Predictions of a model fitted to DFT for materials that may not exist

## AgBi3O2(AsO4)2 in Pmn21, Ag vacancy
ML-r2SCAN with HSE06 band edges results
remark: further charges may be stable
trap level E_t − E_v (−/0): 0.9 eV

## ZnAlAsSe in Pmn21
ML-DD-RSH-CAM with spin-orbit coupling results
estimated E_g: 2.7 eV